crystal  space group  functional  average electron effective mass [m₀]
CdFe2(As2O7)2  P-1  ML-r2SCAN+U  16.6
K3NaRe6(CN)6S8  Pmna  ML-DFT-r2SCAN  8.5
Hf2TiBe3Si3O15  P4mm  ML-DFT-r2SCAN  6.9
HfTaO4  I41md  ML-r2SCAN+U  1.78